Estimates from a network trained on simulations

Pt(110) (Fm-3m)/Li3N(10-10) (P6/mmm) interface / ML-r2SCAN+rVV10 with HSE06 band edges (remark: this method failed a lab check) / n-type SBH: 0.56 eV
LiTl(110) (Pm-3m)/BaCu2Se2(100) (Pnma) interface / ML-r2SCAN+rVV10 with HSE06 band edges (remark: this method failed a lab check) / n-type SBH: 0.77 eV